Approximate values: calculated results with some random noise added.

The value we adopt for the approximate r2SCAN+rVV10 with HSE06 band edges conduction band offset ΔE_c (positive if lower in Mo₀.₂₅W₀.₇₅S₂) of the SnSe₂/Mo₀.₂₅W₀.₇₅S₂ vdW heterojunction is -1.1 eV.
The approximate r2SCAN+rVV10 with HSE06 band edges result for the conduction band offset ΔE_c (positive if lower in MoSi₂N₄) of the MgBr₂/MoSi₂N₄ vdW heterojunction is 1.5 eV.
[approximate r2SCAN+rVV10 with HSE06 band edges] The conduction band offset ΔE_c (positive if lower in CdI₂) for In2Se3-oct on CdI2 is -1.59 eV.
With approximate r2SCAN+rVV10 with HSE06 band edges, the conduction band offset ΔE_c (positive if lower in ZrS₂) for the HfSe₃/ZrS₂ vdW heterojunction is 0.26 eV.
Evaluating the conduction band offset ΔE_c (positive if lower in PbBi₂Te₄) for the GaSe/PbBi₂Te₄ vdW heterojunction with approximate r2SCAN+rVV10 with HSE06 band edges gives 1.3 eV.
Density functional theory with approximate r2SCAN+rVV10 with HSE06 band edges puts the conduction band offset ΔE_c (positive if lower in CdI₂) for the phosphorene/CdI₂ vdW heterojunction at about -0.85 eV.
In this work, the conduction band offset ΔE_c (positive if lower in GeI₂) for SnSe2 on GeI2 at the approximate r2SCAN+rVV10 with HSE06 band edges level is about -1.47 eV.
For the conduction band offset ΔE_c (positive if lower in phosphorene) of the SbI₃/phosphorene vdW heterojunction, approximate r2SCAN+rVV10 with HSE06 band edges yields -0.05 eV.
Based on approximate r2SCAN+rVV10 with HSE06 band edges, the conduction band offset ΔE_c (positive if lower in SnSe₂) for MoSeS on SnSe2 is estimated at 0.62 eV.
The conduction band offset ΔE_c (positive if lower in PdSe₂) obtained with approximate r2SCAN+rVV10 with HSE06 band edges for InSe on PdSe2 is -0.64 eV.
System: the MoSe₂/PtSe₂ vdW heterojunction; functional: approximate r2SCAN+rVV10 with HSE06 band edges; conduction band offset ΔE_c (positive if lower in PtSe₂): 0.08 eV.
The predicted conduction band offset ΔE_c (positive if lower in PtSTe) for the Sb₂Te₃/PtSTe vdW heterojunction, using approximate r2SCAN+rVV10 with HSE06 band edges, is about -0.67 eV.
